Machine-learning estimates, not calculations

Task: estimate the ML-predicted HSE06 result for phosphorus substituting for indium next to an extra, interstitial sodium atom in zinc-blende InP (remark: shallow levels aren't counted).
Answer: +2/+1 level relative to the VBM 0.51 eV

Q: What does estimated HSE06 give for Zn at a site normally held by Hf paired with an extra Li atom between lattice sites at nearest-neighbour distance in HfZrO4 (Pc) (an ordered alloy)?
A: The pair binding energy for a Fermi level at the host's own trapped hole's level is 0.53 eV.